{"compound": "TaAg4Ni15", "space_group": "P4/mmm", "method": "ML-r2SCAN meta-GGA", "electronic density of states N(EF) with SO coupling [per eV per atom]": 0.77}